Calculated results with some random noise added

monoclinic HfO2, nearest-neighbor pair of S replacing an O atom and a Lu atom occupying a Hf site / approximate HSE06 (remark: a level of Lu_Hf–S_O may be missing) / E_B (neutral) 1.43 eV